Machine-learning estimates, not calculations

α-Pt2Si(112)/tetragonal titanium aluminide (110) junction; estimated r²SCAN+rVV10; work of separation per unit area 3.6 J m⁻²
cubic calcium(111)/cubic Cu3Au(111) junction; estimated r²SCAN+rVV10; work of separation per unit area 2.29 J m⁻²
trigonal erbium oxyselenide (0001)/tetragonal Cs2HgO2(101) junction; estimated r²SCAN+rVV10; work of separation per unit area 0.22 J m⁻²
WC-type zirconium monotelluride (11-20)/body-centered tetragonal indium(110) junction; estimated r²SCAN+rVV10; work of separation per unit area 1.32 J m⁻²
cubic LuMg(100)/orthorhombic tantalum(V) nitride (110) junction; estimated r²SCAN+rVV10 (remark: this method failed a lab check: work of separation); work of separation per unit area 2.93 J m⁻²
tetragonal tantalum tetratelluride (100)/tetragonal barium orthostannate (001) junction; estimated r²SCAN+rVV10 (remark: this method failed a lab check: work of separation); work of separation per unit area 0.36 J m⁻²
P21/m ZrTe3(001) on Cmc21 SrBi2Ta2O9(100); estimated r²SCAN+rVV10 (remark: this method failed a lab check: work of separation); work of separation per unit area 0.3 J m⁻²
cubic cobalt monosilicide (100)/B2 TiRe(110) junction; estimated r²SCAN+rVV10; work of separation per unit area 4.77 J m⁻²
hexagonal Zr3Al3C5(0001)/tetragonal Nb5Te4(110) junction; estimated r²SCAN+rVV10; work of separation per unit area 1.3 J m⁻²
P6/mmm YSi2(10-10) on Fm-3m RbI(110); estimated r²SCAN+rVV10 (remark: this method failed a lab check: work of separation); work of separation per unit area 0.28 J m⁻²
orthorhombic copper monotelluride (001)/bcc niobium(111) junction; estimated r²SCAN+rVV10; work of separation per unit area 2.48 J m⁻²
trigonal BaMg2As2(10-11)/trigonal calcium magnesium nitride (10-11) junction; estimated r²SCAN+rVV10; work of separation per unit area 0.93 J m⁻²
orthorhombic platinum silicide (011)/NaCl-type lithium hydride (100) junction; estimated r²SCAN+rVV10 (remark: this method failed a lab check: work of separation); work of separation per unit area 0.77 J m⁻²
trigonal titanium ditelluride (0001)/monoclinic gadolinium niobate (110) junction; estimated r²SCAN+rVV10 (remark: this method failed a lab check: work of separation); work of separation per unit area 0.36 J m⁻²
rhenium(0001)/lanthanum aluminate (10−14) interface; estimated r²SCAN+rVV10 (remark: this method failed a lab check: a work of adhesion's change between two substrates); interface separation energy 1.5 J m⁻²
cubic AuZn(100)/rhombohedral nickel subsulfide (10-11) junction; estimated r²SCAN+rVV10; work of separation per unit area 1.79 J m⁻²
cubic TaIr3(111)/tetragonal tin dioxide (101) junction; estimated r²SCAN+rVV10 (remark: this method failed a lab check: work of separation); work of separation per unit area 3.11 J m⁻²
P-3m1 Ba5Ta4O15(0001) on R-3 CaPdF6(01-12); estimated r²SCAN+rVV10; work of separation per unit area 0.55 J m⁻²
cubic AuZn(111)/cubic copper(I) bromide (110) junction; estimated r²SCAN+rVV10 (remark: this method failed a lab check: work of separation); work of separation per unit area 0.84 J m⁻²
cubic YPt3(100)/tetragonal tantalum arsenide (103) junction; estimated r²SCAN+rVV10; work of separation per unit area 3.14 J m⁻²
Pm-3m SrHg(100) on Pm-3m TmAu(110); estimated r²SCAN+rVV10; work of separation per unit area 1.66 J m⁻²
R-3c LaAlO3(10-11) on P-3m1 La2O2S(0001); estimated r²SCAN+rVV10; work of separation per unit area 0.97 J m⁻²
half-Heusler niobium iron antimonide (110)/brownmillerite barium indate (100) junction; estimated r²SCAN+rVV10; work of separation per unit area 2.76 J m⁻²
orthorhombic ScAlN2(010) [wurtzite (10-10)]/cubic rubidium bromide (100) junction; estimated r²SCAN+rVV10; work of separation per unit area 0.94 J m⁻²
hexagonal magnesium(10-10)/1T-PtTe2(0001) junction; estimated r²SCAN+rVV10; work of separation per unit area 0.89 J m⁻²
L12 trinickel silicide (110)/α-Pt2Si(101) junction; estimated r²SCAN+rVV10; work of separation per unit area 4.17 J m⁻²
antimony(0001)/iridium oxide (100) interface; estimated r²SCAN+rVV10 (remark: this method has passed no lab check, and failed one on pairs that react); interface separation energy 1.33 J m⁻²
delafossite PtCoO2(01-12)/cubic lithium iodide (100) junction; estimated r²SCAN+rVV10 (remark: this method failed a lab check: work of separation); work of separation per unit area 0.69 J m⁻²
P63/mmc Cr2AlC(0001) on R-3c InF3(01-12); estimated r²SCAN+rVV10 (remark: this method failed a lab check: work of separation); work of separation per unit area 2.62 J m⁻²
face-centered cubic nickel(110)/hexagonal niobium diselenide (0001) junction; estimated r²SCAN+rVV10; work of separation per unit area 1.96 J m⁻²
CuAu(101)/niobium pentoxide (110) interface; estimated r²SCAN+rVV10 (remark: this method failed a lab check: a work of adhesion's change between two substrates); interface separation energy 0.78 J m⁻²
rhombohedral HgIn(11-20)/orthorhombic CaNb2O4(100) junction; estimated r²SCAN+rVV10 (remark: this method failed a lab check: work of separation); work of separation per unit area 1.22 J m⁻²